Machine-learning estimates, not calculations

Calculations on a pair made of calcium substituting for gallium and phosphorus substituting for arsenic in GaAs (gallium arsenide) with surrogate HSE06 yield a binding energy (positive if they attract) (Ca_Ga(-1) + P_As(0) → Ca_Ga–P_As(-1)) of 0.18 eV. With ML-HSE06, we obtain for a pair made of sulfur substituting for selenium and a tungsten-site vacancy in 2H-tungsten diselenide (P63/mmc, #194) a binding energy (positive if they attract) (between neutral defects) of 0.35 eV.